ML-r2SCAN meta-GGA predicts that CaIrIn$_6$ (#123) has a solar absorptance α$_s$ (opaque) of 36.8 %. ML-r2SCAN meta-GGA gives NaLuF$_4$ (#141) (at 300 K) a percent 4-phonon contribution to τ⁻¹ of heat-carrying phonons of 11.4. ML-r2SCAN meta-GGA gives Pt$_4$PS$_5$ (#8) a reflectance (λ = 633 nm) of 40.9 %. ML-r2SCAN meta-GGA predicts that Ca$_8$BeSi$_6$S$_{21}$ (#164) (at 300 K) has an upper cut-off frequency enclosing 50% of the integrated spectral thermal conductivity κ(ω) of 43.9 cm-1.